Within ML-r²SCAN, Lu2Se(AsSe4) (P1, triclinic) is found to have an effective mass (holes) of 1.07 m_e.
K4FeTe3 (C2/c) was studied in ML-HSE06 with spin-orbit coupling where it matters, averaged at 300 K, over all directions, where its avg. mh* at the HSE06 level equals 15.0 m_e.